Formula & Symmetry & Case & Theory & Remark & Result \\
\hline
hexagonal Re (0001)/orthorhombic Bi2TeO5 (100) Schottky contact & - & - & ML-r²SCAN+rVV10 with HSE06 band edges & this method failed a lab check & n-type SBH 1.1 eV \\
Pb2NiCl6 & P21/c & - & ML-DFT-HSE06 & - & predicted band gap 3.9 eV \\
B8Nb7VO32 & P2 & - & ML-r²SCAN+rVV10 & - & ΔHf -2.8 eV atom⁻¹ \\
Sn5H10Cl4N3O2P3 & P-1 & - & ML-r²SCAN+rVV10 & - & effective mass of holes 1.8 m_0 \\
LiSm2Ni2 & P4/mbm & - & ML-DFT-r2SCAN & 4f levels left out & predicted band gap 0.0 eV \\
amorphous Si51Te6Se43 (at.%) & - & - & ML-r²SCAN+D3 & a learned potential made the glass & E_form -0.2 eV atom⁻¹ \\
La2AlZnRh2 & P2/m & - & ML-DFT-r2SCAN & - & ωp 3.4 eV \\
SrCaAg2As4 & Imm2 & - & ML-DFT-r2SCAN & - & bulk modulus B0 55 GPa \\
Cd7Cr22S40 & C2 & - & ML-r²SCAN+rVV10 & - & mean κ_lat at 300 K with no phonon–isotope scattering (r2SCAN phonon BTE) 8 W m⁻¹ K⁻¹ \\
Ti4NiPd18Pt & Pm & - & ML-DFT-r2SCAN & - & ΔHf -0.5 eV atom⁻¹ \\
Sc4N2S3 & C2/m & - & ML-DFT-HSE06 & - & ion-clamped dielectric constant 6.3 \\
C24H38Si2 & P-1 & - & ML-r²SCAN+rVV10 & - & predicted band gap 3.3 eV \\
Al2TeO6 & Pnnm & Al interstitial & ML-DD-RSH-CAM & further charges may be stable & transition level ε(0/-) measured from the VBM 6.1 eV \\
SrFeF5 & Pnma & (0 1 1) facet & ML-r²SCAN+U & - & ionisation energy 8.0 eV \\
Cs2ZrGeTe4 & P2/m & - & ML-r²SCAN+rVV10 & - & ΔHf -0.9 eV atom⁻¹ \\
CuSi2P3 & Cc & - & ML-DFT-r2SCAN & - & clamped-ion permittivity ε∞ computed with the r2SCAN functional 13 \\
Na6Nb5SbF36 & P1 & - & ML-DFT-r2SCAN & - & effective mass of electrons 37 m_0 \\
LiYbHoMn2Pb & P1 & - & ML-DFT-r2SCAN & - & bulk modulus B0 47 GPa \\
TlZn(SO4)Cl & P21/c & - & ML-DFT-r2SCAN & - & bulk modulus B0 24 GPa \\
Si(SeO3)2 & P21/c & O interstitial & ML-r²SCAN with HSE06 band edges & further charges may be stable & transition level ε(+/0) measured from the VBM 0.9 eV \\
zircon-type ZrSiO4 (100)/cubic Y3Al5O12 (110) stack & - & - & ML-r²SCAN+rVV10 with HSE06 band edges & - & VBO (ZrSiO4 relative to Y3Al5O12) -0.6 eV \\
InAlAs (In fraction 0.625)/AlAsSb (Sb fraction 0.4375) heterojunction (substrate: GaAs(110)) & - & - & ML-HSE06+SOC & this method failed a lab check & CBO (AlAs0.5625Sb0.4375 relative to In0.625Al0.375As) 0.1 eV \\
Ba3GaTe4Br & I4/mcm & - & ML-DFT-r2SCAN & - & ΔHf -1.7 eV atom⁻¹ \\
Ni2BiS & P1 & S vacancy migration, path: the easiest & ML-r²SCAN on a learned potential's paths & - & diffusion energy barrier 1.9 eV \\
Ag2Te2O7F2 & P-1 & (010) surface, from the bulk band edges & ML-r²SCAN+U+rVV10 & - & ionisation energy 7.8 eV \\
Gd3Si5 on ZnS(110) & - & - & ML-r²SCAN with HSE06 band edges & this method failed a lab check; 4f levels left out & n-type SBH 1.2 eV \\
Fm-3m PbTe(111) on Fm-3m MgO(100) & - & - & ML-r²SCAN+rVV10 with HSE06 band edges & - & VBO (PbTe relative to MgO) 2.4 eV \\
hexagonal perovskite Ba5Ta4O15 & - & Ti dopant on a Ta site, at the chemical potential limit most favorable to the defect & ML-r²SCAN with HSE06 band edges & further charges may be stable & midgap formation energy -0.2 eV \\
HfCdTe6 & C2/m & N dopant on a Te site, at the chemical potential limit most favorable to the defect & ML-r²SCAN+rVV10 with HSE06 band edges & further charges may be stable & midgap formation energy 2.7 eV \\
Cs2CaTa2O7 & I4/mmm & (0 0 1) facet & ML-r²SCAN+rVV10 & - & ionisation energy 3.3 eV \\
ZnBe4Se5 & I-4 & - & ML-r²SCAN+rVV10 & - & bulk modulus B0 78 GPa \\
Dy2Mg3P12 & P21/m & - & ML-DFT-r2SCAN & - & shear modulus G 40 GPa \\